Within ML-hybrid DFT (HSE06), amorphous As44Ge18Se30S8 (remark: a learned potential made the glass) is found to have an estimated energy gap excluding band tails of 1.92 eV.
a-AlScTiON (37.6 at.% Al, 1.2 at.% Sc, 1.6 at.% Ti, 56 at.% O and 3.6 at.% N) was studied in ML-DFT (r2SCAN) (remark: a learned potential made the glass), where its estimated electronic gap counting tail states equals 3.02 eV.
Within ML-DFT (r2SCAN), amorphous Ta51Sb41Al8 oxynitride with 8% N (remark: a learned potential made the glass) is found to have an estimated electronic gap counting tail states of 2.95 eV.
a-Se-Al-S (23 at.% Al and 7 at.% S, balance Se) was studied in ML-hybrid DFT (HSE06) (remark: a learned potential made the glass), where its estimated energy gap excluding band tails equals 2.19 eV.